Estimated by a model fitted to DFT

ML-estimated DFT-HSE06 predicts that Mn on Hf's site next to interstitial H in monoclinic HfO2 (P21/c) (remark: shallow levels aren't counted) has a (−2/−3) triple acceptor level below the conduction band of 0.74 eV.
surrogate DFT-HSE06 gives the Cu–Cd complex (Cu_i–Cd_Ga) in wurtzite GaN (remark: shallow levels aren't counted) a (+1/0) donor level above the valence band of 1.15 eV.